# Neural-network predictions for known or invented materials

Q: What does ML-r²SCAN give for triclinic SnAs2O4 (P1)?
A: The ⟨ω_ph⟩ is 320 1/cm.

Q: What does ML-r²SCAN give for orthorhombic Sr6ZnHgS8 (Pbcm)?
A: The ⟨ω_ph⟩ is 157 1/cm.

Task: estimate the ML-r2SCAN+U result for monoclinic Pb3Zr2Si4O14 (C2).
Answer: ⟨ω_ph⟩ 411 1/cm

Q: What does ML-r²SCAN give for PbFCl-type lanthanum fluorosulfide?
A: The ⟨ω_ph⟩ is 198 1/cm.

Q: What does ML-r²SCAN give for hexagonal Sr4Cr3In2Fe (P63/mcm)?
A: The ⟨ω_ph⟩ is 113 1/cm.

Task: estimate the ML-r²SCAN result for cubic MgGe2 (Fd-3m).
Answer: ⟨ω_ph⟩ 160 1/cm

Q: What does ML-r2SCAN+rVV10 give for triclinic SbOF3 (P1)?
A: The ⟨ω_ph⟩ is 336 1/cm.

Task: estimate the ML-r²SCAN result for rhombohedral Zn2Cu17 (R-3c).
Answer: ⟨ω_ph⟩ 165 1/cm

Q: What does ML-r2SCAN+rVV10 give for hexagonal ScSeCl (P63mc)?
A: The ⟨ω_ph⟩ is 176 1/cm.

Task: estimate the ML-r2SCAN+rVV10 result for SrV2F12 (C2).
Answer: ⟨ω_ph⟩ 320 1/cm

Task: estimate the ML-r2SCAN+rVV10 result for orthorhombic CsHoZnSe3 (Cmcm).
Answer: ⟨ω_ph⟩ 121 1/cm

Q: What does ML-r²SCAN give for Nb3P3Ru2Rh (Pnma)?
A: The ⟨ω_ph⟩ is 229 1/cm.

Q: What does ML-r²SCAN give for orthorhombic La6Sc3Sb2AsO21 (Imma)?
A: The ⟨ω_ph⟩ is 335 1/cm.

Q: What does ML-r²SCAN give for tetragonal C2BiP (I-42d)?
A: The ⟨ω_ph⟩ is 466 1/cm.

Q: What does ML-r²SCAN give for monoclinic CaBa2Ga2N4 (Cm)?
A: The ⟨ω_ph⟩ is 278 1/cm.

Task: estimate the ML-r²SCAN result for monoclinic LaBiO2(CN2) (C2/c).
Answer: ⟨ω_ph⟩ 422 1/cm